Surrogate-model predictions

surrogate r2SCAN gives Mn_{i} migration in 4H-silicon carbide (space group P63mc, hexagonal) (charge state +1) a migration barrier of 3.25 eV.

estimated HSE06 predicts that the Ni_{i}-P_{O} complex in tetragonal strontium titanate (space group I4/mcm, tetragonal) has a complex binding energy for neutral defects (positive means attraction) of 1.44 eV.

estimated HSE06 gives the O_{i}-Na_{i} complex in quartz (silica) (space group P3221, trigonal) a complex binding energy for EF at the CBM (positive means attraction) of 0.89 eV.

ML-estimated HSE06 gives the O_{i}-Si_{Hf} complex in HZO (space group Pc, monoclinic) (ordered alloy) a complex binding energy for Si_{Hf}^{•} + O_{i}^{×} ⇌ (Si_{Hf}-O_{i})^{•} (positive means attraction) of 1.04 eV.

ML-HSE06 gives the vanadium interstitial next to Ba replacing Zr in monoclinic zirconia a complex binding energy for Fermi level at the host's own trapped hole's level (positive means attraction) of -0.28 eV.

ML-predicted HSE06 predicts that the K_{Si}-C_{N} complex in β-silicon nitride has a complex binding energy for neutral defects (positive means attraction) of 2.54 eV.

ML-estimated HSE06 predicts that the N_{O}-Ge_{Si} complex in hafnium silicate (space group I41/amd, tetragonal) has a complex binding energy for Ge_{Si}^{×} + N_{O}′ ⇌ (Ge_{Si}-N_{O})′ (positive means attraction) of 0.34 eV.

ML-predicted HSE06 gives the P_{Zn}-Cl_{Se} complex in zinc-blende ZnSe (space group F-43m, cubic) a complex binding energy for EF at midgap (positive means attraction) of -0.02 eV.

ML-HSE06 gives O on N's site next to interstitial vanadium (V, which isn't a vacancy) in wurtzite AlN (space group P63mc) a complex binding energy for O_{N}^{•} + vanadium_{i}^{•••} ⇌ (O_{N}-vanadium_{i})^{••••} (positive means attraction) of -1.89 eV.

surrogate HSE06 predicts that the La_{B}-I_{N} complex in hexagonal boron nitride (remark: shallow levels aren't counted) has a (1+/0) charge transition level above the VBM of 4.36 eV.

ML-estimated HSE06 predicts that the Zr_{Cd}-Br_{Te} complex in sphalerite-type cadmium telluride has a complex binding energy for Br_{Te}^{•} + Zr_{Cd}^{×} ⇌ (Br_{Te}-Zr_{Cd})^{•} (positive means attraction) of 0.39 eV.

ML-predicted HSE06 gives the V_{O}-N_{O} complex in monoclinic hafnium oxide (remark: shallow levels aren't counted) a (0/1-) charge transition level above the VBM of 4.38 eV.